# A fitted model's guesses for possibly hypothetical materials (not simulated directly)

LaCr4Ga6Co6Si3 (space group C2/m) | ML-r2SCAN | Drude plasma energy ħΩ_p 1.6 eV
Pnma Ca2SiO4 (010)/Pm-3n Nb3Sn (100) stack, fit 2 | ML-r²SCAN+rVV10 (remark: this method failed a lab check) | work of separation 1.7 J m⁻²
tetragonal RbLaTa2O7(101) surface (space group P4/mmm, tetragonal) | ML-r2SCAN | VBM depth below vacuum 5.6 eV
trigonal Ba3Ga2WO9 (space group P-3m1, trigonal), point defect V_Ba | ML-HSE06 (remark: further charges may be stable) | charge-state transition level (0/-) referenced to the VBM 0.7 eV
monoclinic Sc6Mg6ReAu11Sn12(100) surface (space group Pm, monoclinic) | an ML model of the study of adsorption in HSE06+D4 (starting from r²SCAN's structures) | adsorption energy E_ads of NH3 calculated using HSE06 with the D4 dispersion correction -1.1 eV
film of amorphous Sr0.8Sn0.2O1.2 on Si | ML-r²SCAN with hybrid band edges (remark: a learned potential made the glass; this method failed a lab check) | conduction-edge offset (Sr0.8Sn0.2O1.2 relative to Si) 0.5 eV
monoclinic Cs2SrV2O7 (space group C2/c, monoclinic), point defect Fe_Sr | ML-r²SCAN with HSE06 band edges (remark: further charges may be stable) | charge-state transition level (0/-) referenced to the VBM 4.5 eV
monoclinic Nb8SnN4 (space group C2/m, monoclinic) | ML-r2SCAN | G-modulus 83 GPa
rhombohedral AlCoGa2O6 (space group R-3, rhombohedral) | ML-r²SCAN+U | predicted energy band gap 3.1 eV
monoclinic Mg3(PO4)2 (space group P2_1/c, monoclinic) | ML-r2SCAN | direction-averaged coefficient of linear thermal expansion (CLTE) at 300 K 8 ppm/°C
orthorhombic Ca2Au (space group Pnma, orthorhombic) | ML-r²SCAN+D4 | B_0 36 GPa
Ca2N/monolayer WSi2N4 contact | ML-r²SCAN+rVV10 with HSE06 band edges (remark: this method failed a lab check) | Schottky barrier to the conduction band 0.2 eV
VAsPdPt (space group P4mm) | ML-r2SCAN | formation energy per atom -0.4 eV atom⁻¹
monoclinic GaNbWO6 (space group P2_1/c, monoclinic) | ML-HSE06 | predicted energy band gap 1.5 eV
tetragonal Sn2Si2O7 (space group P4/nbm, tetragonal) | ML-r2SCAN | formation energy per atom -2.3 eV atom⁻¹
AgNb on an amorphous ZrO2 substrate, with 2 O/nm² at the interface | ML-r2SCAN (remark: a learned potential made the glass) | unrelaxed work of separation 2.2 J m⁻²
Cu2TeS (space group P-4m2), (110) surface | ML-PBEsol | workfunction 5.4 eV
LaScO3–SrHfO3 heterointerface (substrate: Ba0.5Pb0.5Hf0.25Sn0.75O3(001)) | an ML model of a dielectric-dependent hybrid+SOC (remark: this method failed a lab check) | conduction band offset ΔE_c (positive if lower in LaScO3) -0.2 eV
monoclinic In2AsCrS6 (space group C2/c, monoclinic) | ML-r2SCAN | electron effective mass m* 1.9 mₑ
V3Pt/Si (110) stack, with segregated N | ML-r²SCAN with HSE06 band edges (remark: this method failed a lab check) | Schottky barrier to the conduction band 0.5 eV
orthorhombic Cs2PO3F (space group Pnma, orthorhombic) | ML-HSE06 | predicted energy band gap 6.3 eV
rhombohedral Cs3Ru2O6 (space group R-3, rhombohedral) | ML-r2SCAN | electron effective mass m* 14 mₑ
Nb3Sn/AlN (0001) stack | ML-r²SCAN with HSE06 band edges (remark: this method failed a lab check) | Schottky barrier to the conduction band 2.4 eV
monoclinic Ca6Sn5O15 (space group P2_1, monoclinic) | ML-r²SCAN+U | predicted energy band gap 1.7 eV